Surrogate-model predictions

orthorhombic Ta5B6(010)/cubic KBr(110) interface; ML-predicted r2SCAN+rVV10 (remark: this method failed a lab check: work of separation); ideal work of separation: 0.6 J/m^2
fcc Rh(110)/rhombohedral La4Ti3O12(10-14) interface; ML-predicted r2SCAN+rVV10 (remark: this method failed a lab check: work of separation); ideal work of separation: 1.3 J/m^2
Pm-3m Fe4N(100) on I4/mmm K2HgO2(001); ML-predicted r2SCAN+rVV10 (remark: this method failed a lab check: work of separation); ideal work of separation: 2.1 J/m^2
Fm-3m NbN(100) on P21/c Co2Al9(001); ML-predicted r2SCAN+rVV10; ideal work of separation: 2.2 J/m^2
cubic LaSb(100)/hexagonal WSe2(0001) interface; ML-predicted r2SCAN+rVV10 (remark: this method failed a lab check: work of separation); ideal work of separation: 0.4 J/m^2
antifluorite Rh2P(100)/orthorhombic Ru5Si3(110) interface; ML-predicted r2SCAN+rVV10; ideal work of separation: 4.9 J/m^2
tetragonal CoPt(100)/fcc Pt(111) interface; ML-predicted r2SCAN+rVV10; ideal work of separation: 4.3 J/m^2
cubic YB12(100)/rhombohedral Bi3Se4(0001) interface; ML-predicted r2SCAN+rVV10; ideal work of separation: 1.3 J/m^2
hexagonal Ti(0001)/trigonal HfSe2(0001) interface; ML-predicted r2SCAN+rVV10 (remark: this method failed a lab check: work of separation); ideal work of separation: 1.8 J/m^2
η′-Cu6Sn5(110)/hexagonal YCu5(11-21) interface; ML-predicted r2SCAN+rVV10; ideal work of separation: 2.6 J/m^2
Fm-3m InTe(111) on F-43m GaSb(111)B; ML-predicted r2SCAN+rVV10 (remark: this method failed a lab check: work of separation); ideal work of separation: 0.9 J/m^2
tetragonal Hf2Si(211)/hexagonal Ti2AlC(0001) interface; ML-predicted r2SCAN+rVV10; ideal work of separation: 4.1 J/m^2